Estimates, from a fitted model

Columns: ML-estimated melting point [kelvins]; ML-estimated bulk modulus [GPa]
CsCaBr2.97Y0.03 is 1067, 17
Rb3Au2I9 [No. 164] is 638, 12
Cs2CBr6 is 639, 9
K2NiSi5O12 [No. 230] is 1471, 59
Y2Se3 is 1883, 55
Y2Er3O5F5 is 2215, 140
Sn8W3 [C2/m] is 1327, 100
CeBr2.8Cl0.2 [No. 176] is 1040, 29
Sr2La6Se8S3 is 1849, 62
Ag4.97Cu0.03Te3 is 1020, 51
Na2ZnHfO4 is 1728, 100
CoNi2 is 1649, 190
LiMnF3 is 1104, 74
NiAsTeSe2 [No. 12] is 847, 42
In2CuIO3 is 1354, 71
BaGd2O4 is 2295, 110